Estimates, from a fitted model

# ML-estimated elastic modulus [GPa]
K2Mo0.92Ru0.08O4 is 33.5
cubic Ti0.02V0.98C (Fm-3m) is 449
Ti0.56V0.44C is 476
Hf0.6Nb0.4B2 is 552
Nb2GaFe7C4 is 263
Ti3C3W2N2 is 480
MoN0.2425P0.7275 is 349
HfZr4C5 is 405
Ga2Co0.8366Ir0.0534 is 179
Ti1.5Ni0.5 is 124
Pr3Te2Rh is 70
CoPS4 is 49.1
Co5Si3 is 256
Ba0.92Ni4Sb9.8Sn2.2 is 105
cubic Ba0.42Ni4Sb4.5Sn7.5 (Im-3) is 109
CrS3 is 90
V12Si13 is 290
Cu6Si5 is 152
BaTbSr3GaO7 is 137
C0.3Sb0.7 is 51
Ti0.7Zr0.3B2 is 554
Bi3W2 is 81
Nd2Si2Sn3WO13 is 88
YCoC is 162